Surrogate-model predictions

When manganese interstitial migration in ZrO<sub>2</sub> [P4<sub>2</sub>/nmc, no. 137] (tetragonal, q=+2) is calculated with ML-r2SCAN, the migration barrier is 2.15 eV.
We ran ML-r2SCAN on indium interstitial migration in SiC [P6<sub>3</sub>mc, no. 186] (4H, q=0) and found that its migration barrier is 1.92 eV.
We ran ML-predicted r2SCAN on palladium interstitial migration in HfO<sub>2</sub> [Pca2<sub>1</sub>, no. 29] (polar orthorhombic, q=0) and found that its migration barrier is 1.2 eV.
We ran surrogate r2SCAN on nitrogen interstitial migration in Sc<sub>2</sub>O<sub>3</sub> [Ia-3, no. 206] (bixbyite, q=-1) and found that its migration barrier is 1.51 eV.